Machine-learning estimates, not calculations

formula & space group & case & method & result \\
\hline
alpha-aluminum(III) oxide & R$\bar{3}$c & (N$_{\mathrm{i}}$–Cl$_{\mathrm{i}}$) defect complex & ML-HSE06 & pair binding energy (positive if bound) for Cl$_{\mathrm{i}}^{+}$ + N$_{\mathrm{i}}^{+}$ → (Cl$_{\mathrm{i}}$-N$_{\mathrm{i}}$)$^{2+}$ 0.92 eV \\
HfZrO4 & Pc & La on Zr's site next to a vacancy of Zr, an ordered alloy & surrogate HSE06 & pair binding energy (positive if bound) for La$_{\mathrm{Zr}}^{-}$ + Va$_{\mathrm{Zr}}^{0}$ → (La$_{\mathrm{Zr}}$-Va$_{\mathrm{Zr}}$)$^{-}$ 0.87 eV \\
monoclinic zirconium(IV) oxide & P2$_1$/c & (La$_{\mathrm{Zr}}$–C$_{\mathrm{Zr}}$) defect complex & surrogate HSE06 & pair binding energy (positive if bound) for C$_{\mathrm{Zr}}^{2-}$ + La$_{\mathrm{Zr}}^{-}$ → (C$_{\mathrm{Zr}}$-La$_{\mathrm{Zr}}$)$^{3-}$ 0.34 eV \\
cubic yttrium sesquioxide & - & (Va$_{\mathrm{O}}$–Ti$_{\mathrm{Y}}$) defect complex & ML-HSE06 & pair binding energy (positive if bound) for Ti$_{\mathrm{Y}}^{-}$ + Va$_{\mathrm{O}}^{-}$ → (Ti$_{\mathrm{Y}}$-Va$_{\mathrm{O}}$)$^{2-}$ 0.32 eV \\